Calculated results with some random noise added

When the (Ti_Hf + Lu_Hf) complex in monoclinic hafnium oxide is calculated with approximate HSE, the binding energy (positive if they attract) (Lu_Hf(+1) + Ti_Hf(+1) → Lu_Hf–Ti_Hf(+2)) is -0.16 eV.